Predictions of a model fitted to DFT for possibly hypothetical materials (not first-principles results):

## HgGa2Se4 (space group Cm)
ML-r2SCAN + spin-orbit coupling results
valence spin splitting: 0.4 meV

## NbMg2N3 (space group C2/c)
ML-r2SCAN + spin-orbit coupling results
valence spin splitting: 0.0 meV

## CdCa2K3F9 (space group P-3m1)
ML-r2SCAN + spin-orbit coupling results
valence spin splitting: 0.0 meV

## EuMg3B8F32 (space group P1)
ML-r2SCAN + spin-orbit coupling results
valence spin splitting: 0.1 meV

## Sr4Nb2O9 (space group C2/c)
ML-r2SCAN + spin-orbit coupling results
valence spin splitting: 0.0 meV

## ZnCoTe2 (space group R3m)
ML-r2SCAN + spin-orbit coupling results
valence spin splitting: 0.1 meV

## PbICl2 (space group C2/m)
ML-r2SCAN + spin-orbit coupling results
valence spin splitting: 0.0 meV

## LiLaSrO3 (space group P21/m)
ML-r2SCAN + spin-orbit coupling results
valence spin splitting: 0.0 meV